{"formula": "Fe6CoHf2", "sg": "C2/m, No. 12", "xc": "ML-r2SCAN meta-GGA", "ħω_p,min [eV]": 3.26}
{"formula": "ThNaF", "sg": "P-1, No. 2", "case": "(001) facet, from the bulk band edges", "xc": "ML-HSE06 hybrid DFT", "electron affinity [eV]": 2.01}
{"formula": "LaCd4In4Bi4Se3", "sg": "Pca21", "xc": "ML-r²SCAN+rVV10", "atomisation energy per atom [eV per atom]": 2.84}
{"formula": "PuO2H2Br", "sg": "P21/m, No. 11", "xc": "ML-r²SCAN+U shifted to the HSE06 gap", "direct-transition absorption coefficient α(589 nm) [per μm]": 0.0}